Approximate values from a learned model

Crystal	Space group	Case	Method	Remark	Trap level E$_{t}$ − E$_{v}$ (-1/0) [eV]
Ca$_{4}$P$_{6}$O$_{19}$	P-1, no. 2	point defect $\mathrm{C_{O}}$	ML-hybrid DFT (HSE06)	further charges may be stable	3.0
Ca4Si3As2O13	Fmm2	S on O's site	ML-r2SCAN with HSE06 band edges	further charges may be stable	4.2
MgCu$_{2}$SiSeS$_{3}$	Cm, no. 8	point defect $\mathrm{Al_{Mg}}$	ML-hybrid DFT (HSE06)	further charges may be stable	2.5
BaZn(CO3)F2	P63/m	N on O's site	ML-r2SCAN with HSE06 band edges	further charges may be stable	2.9
Mg4Te3Se	P-4m2	F on Se's site	ML-hybrid DFT (HSE06)	further charges may be stable	2.5
Y$_{2}$SrO$_{4}$	Fd-3m, no. 227	point defect $\mathrm{N_{O}}$	ML-r2SCAN with HSE06 band edges	further charges may be stable	2.3
Ba$_{2}$SiSe$_{4}$	P2$_{1}$/m, no. 11	point defect $\mathrm{Ga_{Si}}$	ML-r2SCAN+rVV10 with HSE06 band edges	further charges may be stable	0.7
PdK$_{2}$F$_{6}$	Fm-3m, no. 225	point defect $\mathrm{v_{F}}$	ML-hybrid DFT (HSE06)	further charges may be stable	4.5
ZnGa2Te4	I-4	Te on Zn's site	ML-r2SCAN with HSE06 band edges	further charges may be stable	1.3
InCuS$_{2}$	I-42d, no. 122	point defect $\mathrm{Cu_{In}}$	ML-hybrid DFT (HSE06)	further charges may be stable	0.2
Tl2SiS3	P-1	Tl on S's site	ML-hybrid DFT (HSE06)	further charges may be stable	2.1
Sr$_{7}$HfB$_{6}$O$_{18}$	R-3, no. 148	point defect $\mathrm{v_{O}}$	ML-r2SCAN with HSE06 band edges	further charges may be stable	5.7